# A fitted model's guesses for materials that may not exist (not calculations)

Calculations on PtMn₂Sb₆ in C2/m with ML-DFT (r2SCAN) yield a vibrational free energy (298 K) of -45 meV/atom.
Calculations on SrAlSiH in P3m1 with ML-DFT (r2SCAN) yield a vibrational free energy (298 K) of 44 meV/atom.
Calculations on PbMgBi₂O₆ in P1 with ML-DFT (r2SCAN) yield a vibrational free energy (298 K) of 15 meV/atom.
With ML-DFT (r2SCAN), we obtain for Mg2NbMnO6 in R3 a vibrational free energy (298 K) of 50 meV/atom.
With ML-DFT (r2SCAN), we obtain for vanadium monoboride (VB) in Cmce a vibrational free energy (298 K) of 75 meV/atom.
With ML-DFT (r2SCAN), we obtain for PtNiGa₄Sm₂ in Cm a vibrational free energy (298 K) of -38 meV/atom.
With ML-DFT (r2SCAN), we obtain for Y3Ti3Ga5Ir10 in P-62m a vibrational free energy (298 K) of -28 meV/atom.
With ML-DFT (r2SCAN), we obtain for BiRuZnTi in F4̄3m a vibrational free energy (298 K) of -41 meV/atom.
Calculations on CdAg₂SiS₄ in I4̄2m with ML-DFT (r2SCAN) yield a vibrational free energy (298 K) of -23 meV/atom.
Calculations on Hf₂B₂₅ in P4̄n2 with ML-DFT (r2SCAN) yield a vibrational free energy (298 K) of 111 meV/atom.
Calculations on BrOF₃ in P2₁2₁2₁ with ML-r2SCAN+rVV10 yield a vibrational free energy (298 K) of 12 meV/atom.
With ML-DFT (r2SCAN), we obtain for CuLi₆B₄O₁₀ in P1̄ a vibrational free energy (298 K) of 83 meV/atom.